Estimates, from a fitted model

# ML-estimated electron affinity [eV]; ML-estimated Debye temperature [K]; ML-estimated dielectric constant ε_∞
RbPrO2: 0.74, 320, 3.56